Approximate values from a learned model (not simulated directly)

Calculations on bilayer PbSe2 with ML-r2SCAN+rVV10 (remark: this method failed a lab check) yield a work of adhesion of 0.336 J/m². With ML-r2SCAN+rVV10, we obtain for 2L-CaBr2 (remark: this method failed a lab check) a work of adhesion of 0.173 J/m².